Rough figures, taken from calculations and perturbed at random.

With the approximate HSE06 hybrid DFT functional, the transition level above valence band (-1/-2) for the Ti_Mo–N_S center in 2H-MoS2 (#194) works out to 0.5 eV.
According to approximate PBE0, the transition level above valence band (+2/0) for the H_i–Ta_Hf center in o-HfO2 (#29) equals about 3.65 eV.
With exchange and correlation described by approximate HSE06 hybrid DFT, the transition level above valence band (+5/+4) for the N_O–F_O center in rhombohedral LaAlO3 (#167) is about 0.30 eV.
The approximate HSE06 hybrid DFT functional places the transition level above valence band (0/-1) for the Sn_Si–C_Si center in quartz (SiO2) (#154) (remark: the host may rearrange around C_Si–Sn_Si(-1)) at about 5.94 eV.
For a F_O center in ordered Hf0.5Zr0.5O2 (#7, modeled as an ordered alloy), the transition level above valence band (+1/0) expected from approximate r2SCAN meta-GGA is 4.39 eV.
In the approximate r2SCAN meta-GGA description of the H_i–Al_Zn center in ZnO (zinc oxide) (remark: at or just beyond a band edge in HSE06), the transition level above valence band (+2/0) is 1.63 eV.
